- amorphous S<sub>46</sub>As<sub>37</sub>Te<sub>17</sub>: ML-r2SCAN+D3 (remark: a learned potential made the glass) form. energy 0.0 eV atom⁻¹
- CuGaSc<sub>2</sub> (P4/mmm): ML-DFT (r2SCAN) intraband plasma frequency 4.1 eV
- RbTlC<sub>4</sub>N<sub>4</sub> (I4<sub>1</sub>/a): ML-DFT (r2SCAN) effective mass (holes) 11 m_e
- GeOsTe (Pmn2<sub>1</sub>): ML-r2SCAN+rVV10 shear modulus G 103 GPa
- MoIn<sub>2</sub>O<sub>6</sub> (P4<sub>2</sub>/mnm): ML-DFT (r2SCAN) m<sub>e</sub>* 0.7 m_e
- TaAlCaBaO<sub>6</sub> (F-43m), neutral vacant O site, O-rich chemical potentials: ML-DFT (r2SCAN) E<sub>form</sub> 7.0 eV
- Mg2ZnBeTe4 (Pmn21), Mg migration by the interstitial mechanism, charge: 1, path: the easiest: ML-r2SCAN+rVV10 on a learned potential's paths barrier height for migration 0.5 eV
- Ti<sub>3</sub>HfBa<sub>2</sub>O<sub>9</sub> (Fm-3m), pair of Ba_Hf and Hf_Ba antisite defects, charge: 0: ML-r2SCAN+U energy cost of swapping two nearby atoms 5.8 eV
- HfN(100) (Fm-3m)/YNiSb(110) (F-43m): ML-r2SCAN+rVV10 with HSE06 band edges (remark: this method failed a lab check) φ<sub>Bn</sub> 0.3 eV
- GaIn<sub>2</sub>Sr<sub>6</sub>ClO<sub>9</sub>F<sub>2</sub> (P1), vacant F site: ML-hybrid DFT (HSE06) (remark: further charges may be stable) E(1+/0) - E<sub>VBM</sub> 3.3 eV
- (101)-oriented K<sub>2</sub>Si<sub>9</sub>Hg<sub>12</sub>Pt<sub>6</sub> surface (P-1): ML-DFT (r2SCAN) E<sub>surf</sub> 0.5 J/m²
- HgRb<sub>2</sub>KCsP<sub>2</sub> (P-1): ML-HSEsol ε<sub>s</sub> 10
- ML SnS<sub>2</sub>/NiTe<sub>2</sub> interface: ML-r2SCAN+rVV10 work per unit area to rigidly separate the interface 0.3 J/m²
- YSi<sub>2</sub>(001) (I4<sub>1</sub>/amd)/SrCO<sub>3</sub>(001) (Pnma), lattice match 4: ML-r2SCAN+rVV10 with HSE06 band edges (remark: this method failed a lab check) φ<sub>Bn</sub> 2.8 eV
- junction between Hg<sub>0.25</sub>Zn<sub>0.75</sub>S<sub>0.1875</sub>Se<sub>0.8125</sub> and ZnCdS (Zn content 37.5%) on a (001) In<sub>0.875</sub>Al<sub>0.125</sub>As substrate: ML-HSE06 + SOC (remark: this method failed a lab check) conduction-band edge of Zn<sub>0.375</sub>Cd<sub>0.625</sub>S above that of Hg<sub>0.25</sub>Zn<sub>0.75</sub>S<sub>0.1875</sub>Se<sub>0.8125</sub> 0.3 eV
- C6H18I6N2Pb (P21/c): ML-DFT (r2SCAN) ε<sub>s</sub> 10
- Pb(111) on BaO-ended BaTiO3(001) (cubic perovskite structure): ML-r2SCAN+rVV10 (remark: this method failed a lab check) work of separation (WoS) 0.4 J/m²
- amorphous ZrO<sub>2</sub>-Ta<sub>2</sub>O<sub>5</sub>-Al<sub>2</sub>O<sub>3</sub> (molar ratio 93.6:4.3:2.1): ML-r2SCAN+rVV10 (remark: a learned potential made the glass) ρ 5.7 g/cm³
- Hg-doped Ir at 700 K: ML-DFT (r2SCAN) free energy of grain boundary segregation -1.0 eV
- MgBa<sub>4</sub>Sr<sub>5</sub>Te<sub>10</sub> (R-3m): ML-DFT (r2SCAN) shear modulus G 20 GPa
- YTe/AlGaN<sub>2</sub>(0001) Schottky contact: ML-DFT (r2SCAN) interfacial energy 0.5 J/m²
- Sb (R-3m), isolated Ru impurity: ML-r2SCAN+rVV10 solution energy E<sub>sol</sub> (elemental solute reference) 1.3 eV
- In<sub>4</sub>Ni<sub>3</sub>Mn (Pmmm): ML-DFT (r2SCAN) intraband plasma frequency 4.6 eV
- Pt3Be on amorphous SiO2: ML-DFT (r2SCAN) (remark: a learned potential made the glass) unrelaxed W<sub>ad</sub> 0.6 J/m²
- CaTiO3/CaZr0.5Sn0.5O3 on NdGaO3(001): an ML model of a dielectric-dependent hybrid + SOC (remark: this method failed a lab check) conduction-band edge of CaZr<sub>0.5</sub>Sn<sub>0.5</sub>O<sub>3</sub> above that of CaTiO<sub>3</sub> 2.3 eV
- NiSc3(PO4)6 (P1): ML-r2SCAN+U predicted electronic band gap 0.6 eV
- HgNa<sub>2</sub>Ge<sub>2</sub>S<sub>6</sub> (Cc): ML-hybrid DFT (HSE06) E<sub>f</sub> -0.7 eV atom⁻¹
- USr<sub>2</sub>Tl<sub>3</sub>Se<sub>6</sub> (C2/m): ML-r2SCAN+rVV10 m<sub>e</sub>* 7 m_e
- Sr<sub>8</sub>Hf<sub>6</sub>O<sub>21</sub> (C2): ML-DFT (r2SCAN) E<sub>f</sub> -3.5 eV atom⁻¹
- MgLaAsO (P4/nmm), vacant As site, Δμ at the growth limit of lowest defect ΔH<sub>f</sub>: ML-r2SCAN with HSE06 band edges (remark: further charges may be stable) defect formation energy E^f for a mid-gap Fermi level 0.4 eV
- ML WSSe (S side down)/HfN(100) interface: ML-r2SCAN+rVV10 with HSE06 band edges (remark: this method failed a lab check) φ<sub>Bn</sub> 0.4 eV
- Lu<sub>2</sub>SrO<sub>4</sub> (Pnma): ML-r2SCAN, quasi-harmonic to first order α<sub>V</sub>/3 at room temperature (r2SCAN) 10 ppm/°C